Surrogate-model predictions

Compound & Space group & Case & Theory & Remark & Result \\
\hline
HfO2 & Pca21 & In on Hf's site next to interstitial Mn & estimated HSE06 & - & binding energy (attraction positive) for In_Hf(-1) + Mn_i(+3) → In_Hf–Mn_i(+2) 0.91 eV \\
4H-SiC & - & Be substituting for Si as a nearest neighbour of one Mn atom in an interstitial position & ML-estimated HSE06 & shallow levels aren't counted & transition level below conduction band (+2/+1) 3.11 eV \\
wurtzite AlN & - & vacancy of N next to interstitial Na & estimated HSE06 & - & binding energy (positive if they attract) (v_N(-1) + Na_i(+1) → v_N–Na_i(0)) 2.04 eV \\
baddeleyite (ZrO2) & - & Nb on Zr's site next to P on O's site & estimated HSE06 & shallow levels aren't counted & ε(0/-1) referenced to the valence band edge 4.13 eV \\
diamond cubic Si & - & complex of substitutional Cl on the Si sublattice and Ge at a Si site & ML-HSE06 & - & binding energy (positive if they attract) (Cl_Si(+3) + Ge_Si(0) → Cl_Si–Ge_Si(+3)) 0.14 eV \\
argutite (GeO2) & - & Al replacing a Ge atom next to I substituting for O & ML-predicted HSE06 & shallow levels aren't counted & thermodynamic +1/0 level above the valence band 0.94 eV \\
α-Al2O3 & - & Te_O substitution beside La at an Al site & ML-HSE06 & - & complex binding energy for total charge +2 1.37 eV \\
hexagonal BN & - & K substituting for B next to O in place of one N atom & surrogate HSE06 & shallow levels aren't counted & (0/-1) level measured from the valence band maximum 1.77 eV \\
wurtzite GaN & - & carbon in place of one gallium atom paired with an extra, interstitial manganese atom & ML-estimated HSE06 & - & fixed-charge binding energy (q = +2) 1.61 eV \\
rutile TiO2 & - & Fe substituting for Ti next to Sn on the Ti site & estimated HSE06 & shallow levels aren't counted & transition level above valence band (+1/0) 0.7 eV \\
zircon, ZrSiO4 & - & C on interstitial sites [+2] & ML-predicted HSE06 & - & migration barrier 1.69 eV \\
α-quartz SiO2 & - & Ba on Si's site next to interstitial F & estimated HSE06 & - & fixed-charge binding energy for Ba_Si(+1) + F_i(0) → Ba_Si–F_i(+1) 2.83 eV \\